| Compound | Symmetry | System | Functional | Remark | Result |
|---|---|---|---|---|---|
| Sr₂AgAu | Pmc2₁ | - | ML-r²SCAN | - | energy of formation -0.56 eV per atom |
| monoclinic AlGa₃N₄(010) [wurtzite (11-20)] on a cubic InP(111)A substrate, coincidence cell 2 | - | - | ML-r2SCAN+rVV10 with HSE06 band edges | - | valence offset (film less substrate) -1.25 eV |
| Ba₀.₅Pb₀.₅ZrO₃/BaZr₀.₇₅Sn₀.₂₅O₃ heterojunction, coherently strained to (001)-oriented KTa₀.₇₅Nb₀.₂₅O₃ | - | - | an ML model of a dielectric-dependent hybrid+SOC | this method failed a lab check | hole barrier from the first layer into the second 1.13 eV |
| amorphous Al27Ga9Sb56Te8 | - | - | ML-r2SCAN+D3 | a learned potential made the glass | formation energy -0.33 eV/atom |
| Sc₄Ga₃Ge | Pmm2 | - | ML-r²SCAN | - | energy of formation -0.74 eV per atom |
| Er on c-BN(001) | - | - | ML-r²SCAN | - | interface energy 0.73 J/m² |
| single-layer WSe₂/a-In₀.₆Si₀.₄O₁.₄₆N₀.₁₆ interface | - | - | ML-r2SCAN with hybrid band edges | a learned potential made the glass; this method failed a lab check | electron barrier -0.69 eV |
| Sc₂O₃(110)–Ca(111) interface | - | - | ML-r2SCAN+rVV10 | this method failed a lab check | work of separation 1.18 J/m² |
| bismuth niobate | P1̄ | Hᵢ defect | ML-DD-RSH-CAM | further charges may be stable | transition level above valence band (+1/0) 3.56 eV |
| cubic KMgF₃(110)/tetragonal MgF₂(101) stack | - | - | ML-r2SCAN+rVV10 | this method failed a lab check | work of separation 1.36 J/m² |
| Sn₁₄ZrMoO₃₂ (102̄) surface | P1 | - | ML-r²SCAN | - | surface energy 1.27 J/m² |
| ordered CsNa₀.₇₅Li₀.₂₅MgH₄ | Pm | - | ML-r²SCAN | - | estimated band gap 3.46 eV |
| Rb2CaBr4 | I4/mmm | - | ML-r²SCAN | - | bulk modulus 16.8 GPa |
| SrNiPu2O6 | Cmmm | - | ML-r2SCAN+U | without LO-TO splitting | top optical phonon 635 cm⁻¹ |
| Sr₆SnNb₄O₁₈ | R3̄m | - | ML-r²SCAN | - | electronic permittivity by r2SCAN 4.45 |
| C₅H₅CdIN₆O | P2₁/c | v_H defect | ML-HSE | further charges may be stable | transition level above valence band (+1/0) 1.89 eV |
| Zn5Ge3 | Pbam | - | ML-GGA-PBEsol | - | shear modulus 24.1 GPa |
| Sb₂O₃(100)–NiAl(110) interface | - | - | ML-r2SCAN+rVV10 with HSE06 band edges | - | electron barrier 1.14 eV |
| hexagonal Nb₂GaC(0001) contact to hexagonal BeO(101̄0) | - | - | ML-r2SCAN+rVV10 with HSE06 band edges | this method failed a lab check | electron barrier 4.74 eV |
| 4H-CdBr₂(0001) [4H polytype]/monoclinic ScNbO₄(010) stack | - | - | ML-r2SCAN+rVV10 | this method failed a lab check | work of separation 0.28 J/m² |
| Ta7Rh21Pt12 | P-6m2 | - | ML-r²SCAN | - | plasma frequency 3.08 eV |
| AgTiO₂F perovskite | - | - | ML-r²SCAN | - | mean electron mass 0.90 electron masses |
| Hf₂As₃ (110) surface | Cc | - | ML-r²SCAN | - | surface energy 0.98 J/m² |
| K-terminated KMgF₃(001)–Ir(001) interface | - | - | ML-r2SCAN+rVV10 with HSE06 band edges | - | electron barrier 6.18 eV |
| InAsP (P fraction 0.9375)/Zn₀.₃₇₅Cd₀.₅Mg₀.₁₂₅Se heterojunction, coherently strained to (001)-oriented Zn₀.₅Cd₀.₅Se | - | - | ML-HSE06+SOC | this method failed a lab check | hole barrier from the first layer into the second 0.53 eV |
| Ti₁₃V₂NbN₁₆ | P4/mmm | neutral Va_N defect, nitrogen-rich environment | ML-r²SCAN | - | defect formation energy 1.28 eV |
| MgF₂(100)–Pd(001) interface | - | - | ML-r2SCAN+rVV10 with HSE06 band edges | - | electron barrier 3.10 eV |
| Na₂Mg₁₀Te₈S₅ (121) surface | Pmm2 | - | ML-r2SCAN+rVV10 | - | ionization potential 5.05 eV |
| Sr₇InGa₂H₇S₇Cl₁₄ | P2₁/c | - | ML-r2SCAN+rVV10 | - | static permittivity 8.0 |
| cubic LaAlO₃(110)/tetragonal Cu₂HgSiTe₄(110) stack | - | - | ML-r2SCAN+rVV10 | this method failed a lab check | work of separation 0.64 J/m² |
| Cu₂C₅NH₄SCl | Pc | - | ML-HSE | - | estimated band gap 2.51 eV |
| Zn₃BeSe₄ | P4̄3m | Al_Be defect | ML-r2SCAN with HSE06 band edges | further charges may be stable | transition level above valence band (+1/0) 2.96 eV |